Estimated by a model fitted to DFT

Crystal	Functional	Remark	Work of separation [J/m2]
tetragonal MoSi2 (101) on top of orthorhombic HfSi2 (010)	surrogate r2SCAN+rVV10	-	3.22
Zr(0001) on SiC(11−20) (4H structure)	surrogate r2SCAN+rVV10	this method failed its lab check	4.15
cubic RuAl (110) on top of cubic Nb3Sn (100)	surrogate r2SCAN+rVV10	-	3.89
Ti (0001)/Nb2C (01−12) interface	surrogate r2SCAN+rVV10	this method has passed no lab check, and failed one on pairs that react	4.07
Fm-3m Al(111) on Cmcm ScSi(010)	surrogate r2SCAN+rVV10	-	1.86
trigonal PtS2 (0001) on top of SiC (110) [F-43m]	surrogate r2SCAN+rVV10	-	0.62
monoclinic ZrTe3 (001) on top of cubic SrCl2 (110)	surrogate r2SCAN+rVV10	this method failed a lab check: work of separation	0.26
orthorhombic NiSi (001) on top of tetragonal MoO2 (001)	surrogate r2SCAN+rVV10	-	2.47
I-42d CdSiAs2(110) on R-3m RbNdSe2(10-11)	surrogate r2SCAN+rVV10	-	0.35
tetragonal NbP (001) on top of cubic Ag2O (100)	surrogate r2SCAN+rVV10	this method failed a lab check: work of separation	4.5
cubic TaIr3 (111) on top of cubic Fe (100)	surrogate r2SCAN+rVV10	-	4.55
Sr (111)/B-terminated ZrB2 (0001) interface	surrogate r2SCAN+rVV10	this method has passed no lab check, and failed one on pairs that react	3.25
trigonal Sc2C (0001) on top of B27-TiB (101)	surrogate r2SCAN+rVV10	-	3.38
R-3m RbTmO2(0001) on R-3m YOF(0001)	surrogate r2SCAN+rVV10	-	0.21
monoclinic LaTaO4 (100) on top of orthorhombic Ag2SO4 (011)	surrogate r2SCAN+rVV10	-	1.18
hexagonal CuS (0001) on top of rhombohedral CsICl2 (01-12)	surrogate r2SCAN+rVV10	this method failed a lab check: work of separation	0.46
rutile RuO2 (110) on top of hexagonal SrP (10-10)	surrogate r2SCAN+rVV10	this method failed a lab check: work of separation	2.5
TaN (11-20) [P-6m2] on top of rhombohedral CuInO2 (01-12)	surrogate r2SCAN+rVV10	this method failed a lab check: work of separation	2.1
Fm-3m Rh(100) on Fm-3m K2Se(111)	surrogate r2SCAN+rVV10	this method failed a lab check: work of separation	1.04
rhombohedral Bi2Te2S (0001) on top of tetragonal La2O2Te (102)	surrogate r2SCAN+rVV10	-	0.4
half-Heusler LiZnN (110) on top of half-Heusler YPtSb (110)	surrogate r2SCAN+rVV10	-	1.58
α-V3S (110) on top of trigonal CaMg2Bi2 (0001)	surrogate r2SCAN+rVV10	this method failed a lab check: work of separation	1.22
Re (0001)/ScPO4 (100) interface	surrogate r2SCAN+rVV10	this method failed a lab check: a work of adhesion's change between two substrates	0.81
tetragonal Nb3Si2 (110) on top of trigonal Ta2C (0001)	surrogate r2SCAN+rVV10	-	4.87